Output of a DFT surrogate (not simulated directly):

## KNaLiPS$_{4}$ (space group I-4), interstitial Li
ML-hybrid DFT (HSE06) results
remark: further charges may be stable
(+/0) thermodynamic transition level above the valence band edge: 3.2 eV